Estimates for ideal, clean interfaces

hexagonal Sr3GaN3(0001) with a rhombohedral NaTmS2(0001) overlayer by surrogate r²SCAN+rVV10 → interface separation energy 0.73 J/m²
cubic Cu(111) with a tetragonal Hf2Ge(211) overlayer by surrogate r²SCAN+rVV10 → interface separation energy 3.25 J/m²
P63/mmc Tc(0001) on R-3 ZnPdF6(0001) by surrogate r²SCAN+rVV10 (remark: this method failed a lab check: work of separation) → interface separation energy 3.73 J/m²
orthorhombic NiGe(001) with a tetragonal Fe2B(001) overlayer by surrogate r²SCAN+rVV10 → interface separation energy 3.42 J/m²